Estimates from a network trained on simulations for known or invented materials (not calculations)

Calculations on the (1 0 0) face of Pt-Ni compound Pt2Ni in No. 62 with ML-r2SCAN meta-GGA yield an electron work function of 5.19 eV. With ML-r2SCAN+rVV10, we obtain for Sr2CrTiSe6 in P-3m1 (remark: without LO-TO splitting) a top zone-centre optical mode of 288 cm-1. With ML-r2SCAN meta-GGA, we obtain for BaZnB2O5 in No. 5 a compression modulus of 64 GPa. Calculations on the (041) surface of GeSb2Se4 in Pbam (from the bulk band edges) with ML-r2SCAN+rVV10 yield an ionisation energy of 4.93 eV. Calculations on amorphous Si63B28W9 with ML-r2SCAN meta-GGA (remark: a learned potential made the glass; the modulus is about 15% above a fully relaxed glass's) yield an elastic modulus of 119 GPa. Calculations on amorphous Al83B9Y8 oxide with ML-r2SCAN+rVV10 (remark: a learned potential made the glass) yield a formation energy E_f of -3.22 eV atom⁻¹. Calculations on Cs4Co3ZnGa4Te12 in No. 15 (temperature: 300) with ML-r2SCAN meta-GGA yield a mean κ_lat at room temperature with no phonon–isotope scattering (r2SCAN phonon BTE) of 0.41 W/mK. With ML-r2SCAN meta-GGA, we obtain for the (1 0 0) face of Y-Cr-Al compound YCrAl2 in No. 225 an electron work function of 3.59 eV.